Output of a DFT surrogate for possibly hypothetical materials.

[ML-r2SCAN+U shifted to the HSE06 gap] CoBaF6 (space group I4/mmm): n (E ∥ c, λ = 589 nm) = 1.67
[ML-r2SCAN+rVV10 shifted to the HSE06 gap] Na2CeGeS4 (space group P2/m): direct absorption onset at α = 1 μm⁻¹ = 1.38 eV
[ML-r2SCAN+rVV10] NbP(103) [I4_1md] covered by WB2(0001) [P6_3/mmc]: contact potential difference = -0.07 eV
[ML-r2SCAN+rVV10 and r2SCAN] Bi2NiCs2 (space group Cmcm): centre of the most intense infrared absorption band = 148 cm⁻¹
[ML-r2SCAN+U+rVV10 and HSE06] Sc2Co2B2SO11 (space group P312): centre of the most intense infrared absorption band = 1185 cm⁻¹
[ML-r²SCAN] Ag2Cu10Y (space group Fmmm): reflectance at a wavelength of 550 nm = 62.4 %
[ML-r²SCAN] LiCu2SiSe4 (space group Pmn2_1): magnetization = 0.027 T
[ML-r2SCAN+rVV10] CoTe2Se2 (space group C2/c): solar absorptance of an opaque sample = 49.5 %
[ML-r²SCAN] Ag2Y2Ca (space group I4/mmm): solar absorptance of an opaque sample = 40.5 %
[ML-r²SCAN] ZnPt5Ta4 (space group P4/mmm) (remark: probably metallic, and in good metals electrons carry most of the heat): minimum phonon thermal conductivity = 0.86 W m-1 K-1
[ML-r2SCAN+rVV10 shifted to the HSE06 gap] Rb2SeBr4Cl2 (space group I4/mmm): birefringence value (Δn) at λ = 589 nm = 0.39
[ML-r2SCAN with HSE06 band edges] Sr2Zr7O16 (space group R-3), Zr vacancy (remark: further charges may be stable): E_CBM - E(0/1+) = 4.26 eV
[ML-r²SCAN] Rh4Pt3Os14Ir21 (space group P-6m2): ε″ (interband, 0.75 eV) = 78
[ML-r²SCAN] Ta3Ti2Mo2Au (space group Pmma): hyperbolic bandwidth = 0.000 eV
[ML-HSE] Ca3SrO4 (space group Pm-3m): optical birefringence = 0.000
[ML-r²SCAN] SrAg3Sb (space group P4/nmm): second-order elastic constant C33 = 87 GPa
[ML-r2SCAN with HSE06 band edges] MgCu2SiTeSe3 (space group Cm), substitutional N on the Si site (N_Si), growth conditions most conducive to defect formation (remark: further charges may be stable): formation energy in the -1 charge state with the Fermi level at the valence band maximum = 4.55 eV
[ML-r2SCAN+rVV10] interface between Rh(001) and Ti-ended Ti2SnC(0001) (remark: this method failed a lab check): Young's contact angle = 8 degrees
[ML-HSE] ZrSc2CoN4 (space group P-1): calculated density = 5.51 g/cm3
[ML-r2SCAN+rVV10] GaRbTe2 (space group I4/mcm): widest phononic band gap = 21 cm⁻¹
[ML-r²SCAN] GaIrY4La2 (space group Amm2): volume-normalized absorption cross section of a small nanosphere in water (700–1350 nm) = 5.28 μm²/μm³
[ML-r2SCAN+U+rVV10] MnRb2Cl6 (space group Fm-3m): phonon free energy at 200 K = 0.0 meV/atom
[ML-r2SCAN+rVV10] PuYCs2Se4 (space group P2/m): energy of the lowest non-ferromagnetic order relative to the ferromagnetic state = -1 meV per magnetic atom
[ML-r²SCAN] IrAu7 (space group I4/mmm): magnetization = 0.019 T